Estimates, from a fitted model

For each compound: ML-estimated lattice constant c [Å]; ML-estimated average atomic volume [Å³/atom]
FeWFO₄ (P4/nmm, No. 129): 8.3 13.3
SmMnSbS (P4/nmm, No. 129): 9.7 24
Ba₃CoV₂O₉ (P-3m1, No. 164): 9.4 14.2
Li₅DyS₄O₁₆ (I4₁/a, No. 88): 11.3 11.9
Mg0.198Mn0.792Cu1.02As0.99 (P4/nmm): 7.2 15.6
GeOs₂ (P6₃/mmc, No. 194): 5.8 14.1
Cu₃As₄ (R-3m, No. 166): 20.0 17.0
K₂VO(SeO₄)₂ (I4cm, No. 108): 11.1 15.7